Formula	Method	VBO (film − the substrate) [eV]
ZnWO4(110) (P2/c) covered by TlI(001) (Cmcm)	ML-r2SCAN+rVV10 with HSE06 band edges	2.66